A fitted model's guesses (not calculations):

At the ML-PBEsol level, a (110)-oriented surface of monoclinic ScZr4N (C2/c) shows a surface formation energy of 1.86 J/m².